ML estimates for known or invented materials

[ML-r²SCAN] BaPtZnGa (space group #160): Young's modulus E = 61 GPa
[ML-r²SCAN] SbAgAuSn (space group #216): volumetric mass density = 10 g/cm³
[ML-r²SCAN] Fr3TiF7 (space group #127): ∂Eg/∂p = -24 meV/GPa
[ML-r2SCAN+rVV10] Cr(110) on SnO2(101) (rutile structure) (remark: this method failed a lab check): Wad (capped at 2γ_metal) = 3.6 J m-2
[ML-r²SCAN] La12Ga8Si24Ge16Rh5 (space group #8): density of states at the Fermi level = 0.24 per eV per atom
[ML-r2SCAN+rVV10] Sr3BiHf4 (space group I4/mmm): maximum plasma energy ħω_p = 2.9 eV
[ML-r2SCAN+rVV10 shifted to the HSE06 gap] Hf6H4Br2O7 (space group #4): η_max of an ideal 0.5 μm thick solar cell (direct transitions only) = 21 %
[ML-r²SCAN] Rh7Te (space group #225): D(EF) = 1.0 per eV per atom